BaSrMgTe3 [Pnma]
functional: ML-r2SCAN+rVV10
m*_DOS (electrons): 0.52 m₀

CuSb2(P2O7)2 [P21/c]
functional: ML-r2SCAN+U
m*_DOS (electrons): 15.2 m₀

MnFeBr6 [C2/c]
functional: ML-r2SCAN+U
m*_DOS (electrons): 4.0 m₀

Sc2V2CuAuO8 [C2/m]
functional: ML-r2SCAN+U
m*_DOS (electrons): 4.0 m₀